Estimates for ideal, clean interfaces

Q: What does estimated r²SCAN+rVV10 give for a tetragonal Y<sub>2</sub>BiO<sub>2</sub>(001)/trigonal Co<sub>2</sub>AlSi<sub>2</sub>(0001) junction?
A: The work per unit area to separate the interface into two free surfaces is 2.54 J m-2.